Estimated by a model fitted to DFT

ML-predicted HSE06 run on YF3 [Pnma], N_F–V_F complex, q = -1, orthorhombic finished: long-range migration barrier = 0.88 eV
estimated r2SCAN run on Si2N2O, interstitial Ru [0], orthorhombic finished: migration barrier = 0.72 eV